Estimated by a model fitted to DFT

| Crystal | Method | Remark | Result |
|---|---|---|---|
| NdGa2(0001) (P6/mmm)/Ti(10-11) (P63/mmc) junction | estimated r²SCAN+rVV10 | - | ideal work of separation (W_sep) 3.38 J/m² |
| ZrGe(001) (Pnma)/Ti2GaN(0001) (P63/mmc) junction | estimated r²SCAN+rVV10 | - | ideal work of separation (W_sep) 3.77 J/m² |
| PdHg(101) (P4/mmm)/TiPtGe(100) (F-43m) junction | estimated r²SCAN+rVV10 | this method failed a lab check: work of separation | ideal work of separation (W_sep) 2.45 J/m² |
| Zr3AlN(001) (Cmcm)/4H SiC(10-10) junction | estimated r²SCAN+rVV10 | this method failed a lab check: work of separation | ideal work of separation (W_sep) 3.55 J/m² |
| P63/mmc Mg(0001) on I4/mmm NbPd3(112) | estimated r²SCAN+rVV10 | - | ideal work of separation (W_sep) 2.72 J/m² |
| NbRh3(111) (Pm-3m)/Pd(100) (Fm-3m) junction | estimated r²SCAN+rVV10 | - | ideal work of separation (W_sep) 4.31 J/m² |
| R-3m RbTmS2(10-14) on C2/m ZnV2O6(201) | estimated r²SCAN+rVV10 | - | ideal work of separation (W_sep) 0.89 J/m² |
| AlInP2(001) (P-4m2) [zincblende (100)]/SrHfO3(001) (Pnma) junction | estimated r²SCAN+rVV10 | - | ideal work of separation (W_sep) 0.97 J/m² |
| Nb3Ge(111) (Pm-3n)/TiSe2(0001) (P-3m1) junction | estimated r²SCAN+rVV10 | - | ideal work of separation (W_sep) 2.2 J/m² |
| P-62m TaN(10-10) on R-3c Cr2O3(01-12) | estimated r²SCAN+rVV10 | this method failed a lab check: work of separation | ideal work of separation (W_sep) 2.61 J/m² |
| BaTiO3(010) (Amm2)/Bi2Al4O9(010) (Pbam) junction | estimated r²SCAN+rVV10 | - | ideal work of separation (W_sep) 0.66 J/m² |
| Ni(001)/tungsten carbide-type TaN(10−10) | estimated r²SCAN+rVV10 | this method has passed no lab check, and failed one on pairs that react | separation work 3.1 J/m² |
| TiAl(001) (P4/mmm)/Pb2ZrTiO6(100) (I4mm) [perovskite (110)] junction | estimated r²SCAN+rVV10 | this method failed a lab check: work of separation | ideal work of separation (W_sep) 3.13 J/m² |
| Im-3m Ta(110) on Cmcm TiSi2(010) | estimated r²SCAN+rVV10 | - | ideal work of separation (W_sep) 4.71 J/m² |
| AgMg(110)/WB(112) | estimated r²SCAN+rVV10 | this method has passed no lab check, and failed one on pairs that react | separation work 2.46 J/m² |
| P63/mmc Ho(10-10) on P63/mmc Nb4AlC3(0001) | estimated r²SCAN+rVV10 | - | ideal work of separation (W_sep) 3.53 J/m² |
| MnPd(110) (P4/mmm)/Ti6Ge5(011) (Ibam) junction | estimated r²SCAN+rVV10 | - | ideal work of separation (W_sep) 2.95 J/m² |
| CdCl2(0001) (R-3m)/Ag3PSe4(010) (Pmn21) junction | estimated r²SCAN+rVV10 | - | ideal work of separation (W_sep) 0.22 J/m² |
| Fm-3m Ir(110) on Pnma GdGaO3(100) | estimated r²SCAN+rVV10 | this method failed a lab check: work of separation | ideal work of separation (W_sep) 2.45 J/m² |
| GeTe(111) (Fm-3m)/V2MoO8(010) (Cmm2) junction | estimated r²SCAN+rVV10 | - | ideal work of separation (W_sep) 1.3 J/m² |
| Y2BiO2(101) (I4/mmm)/SiO2(100) (I-42d) junction | estimated r²SCAN+rVV10 | this method failed a lab check: work of separation | ideal work of separation (W_sep) 1.85 J/m² |
| Pbam Ru5Si3(100) on P42/nmc ZrO2(001) | estimated r²SCAN+rVV10 | this method failed a lab check: work of separation | ideal work of separation (W_sep) 1.62 J/m² |
| Th(111) (Fm-3m)/VRh3(111) (Pm-3m) junction | estimated r²SCAN+rVV10 | - | ideal work of separation (W_sep) 4.11 J/m² |
| CoAl(110) (Pm-3m)/YScO3(100) (Pnma) junction | estimated r²SCAN+rVV10 | this method failed a lab check: work of separation | ideal work of separation (W_sep) 1.42 J/m² |
| NiAl(110) (Pm-3m)/Sr2ZnN2(001) (I4/mmm) junction | estimated r²SCAN+rVV10 | this method failed a lab check: work of separation | ideal work of separation (W_sep) 0.99 J/m² |
| VTc(111) (Pm-3m)/LaNi2(100) (Fd-3m) junction | estimated r²SCAN+rVV10 | - | ideal work of separation (W_sep) 3.72 J/m² |
| Fd-3m C(100) on Pca21 CoAsS(100) | estimated r²SCAN+rVV10 | - | ideal work of separation (W_sep) 3.52 J/m² |
| CaAgAs(10-10) (P-62m)/CsICl2(11-20) (R-3m) junction | estimated r²SCAN+rVV10 | - | ideal work of separation (W_sep) 1.41 J/m² |
| HfB2(0001) (P6/mmm)/HfIr3(110) (Pm-3m) junction | estimated r²SCAN+rVV10 | - | ideal work of separation (W_sep) 6.6 J/m² |
| WB2(0001) (P63/mmc)/Nb2B3(010) (Cmcm) junction | estimated r²SCAN+rVV10 | - | ideal work of separation (W_sep) 4.85 J/m² |
| Pm-3m RuAl(100) on P6422 TaSi2(0001) | estimated r²SCAN+rVV10 | - | ideal work of separation (W_sep) 5.98 J/m² |
| Im-3m Na(100) on Fm-3m Cu(111) | estimated r²SCAN+rVV10 | - | ideal work of separation (W_sep) 1.19 J/m² |